Surrogate-model predictions

* Ru(10-11) on top of Rh(100): surrogate r2SCAN+rVV10 work of separation 5.43 J/m²
* Bi2Se3(0001) on top of BiOF(001): surrogate r2SCAN+rVV10 work of separation 0.3 J/m²
* Pd(001)/TaB(111) stack: surrogate r2SCAN+rVV10 (remark: this method has passed no lab check, and failed one on pairs that react) work of separation 4.89 J/m²
* Cu(001)/B2O3(01−11) stack: surrogate r2SCAN+rVV10 (remark: this method failed a lab check: a work of adhesion's change between two substrates) work of separation 0.36 J/m²